# A fitted model's guesses for materials that may not exist

formula & space group & case & method & formation enthalpy [eV] \\
\hline
Ba$_2$Ta$_2$O$_7$ & Cmcm & neutral V$_{O}$, O-rich & ML-r²SCAN & 6.17 \\
CsTl3(SeO3)2 & P-3 & neutral Cs vacancy, Cs-rich & ML-r²SCAN & 4.63 \\
CuIn$_2$S$_4$ & Fd$\bar{3}$m & neutral V$_{Cu}$, Cu-rich & ML-r²SCAN+rVV10 & 2.04 \\
InMn$_2$Y & Pmma & neutral point defect V$_{\mathrm{In}}$, In-rich & ML-r²SCAN & 1.98 \\
Na$_6$ZnBr$_8$ & Fm$\bar{3}$m & neutral V$_{Br}$, Br-rich & ML-r²SCAN+rVV10 & 3.60 \\
RhAl$_6$ & Cmcm & neutral V$_{Al}$, Al-rich & ML-r²SCAN & 0.25 \\
NiPtZn & Cm & neutral V$_{Ni}$, Ni-rich & ML-r²SCAN & 0.73 \\
Ca2CuRhN2 & Pmmm & neutral N vacancy, N-rich & ML-r²SCAN & 2.51 \\
VWRe$_2$ & Fm$\bar{3}$m & neutral v$_{Re}$, Re-rich & ML-r²SCAN & 2.69 \\
ZnMn$_2$Se$_4$ & Fd$\bar{3}$m & neutral V$_{Zn}$, Zn-rich & ML-r²SCAN & 2.01 \\
Hf3Zn3C & Fd-3m & neutral Zn vacancy, Zn-rich & ML-r²SCAN & 2.10 \\
ScRuGa$_3$ & Pm$\bar{3}$m & neutral V$_{Sc}$, Sc-rich & ML-r²SCAN & 2.37 \\
Ca5As2Te2 & C2/m & neutral Ca vacancy, Ca-rich & ML-r²SCAN & 4.00 \\
CaZrSnO5 & P-1 & neutral O vacancy, O-rich & ML-r²SCAN & 3.87 \\
PdGa$_3$Sn & P2$_1$/m & neutral V$_{Sn}$, Sn-rich & ML-r²SCAN & 0.63 \\
Zr$_2$MoO$_7$ & P2$_1$ & neutral V$_{Mo}$, Mo-rich & ML-r²SCAN & 12.47 \\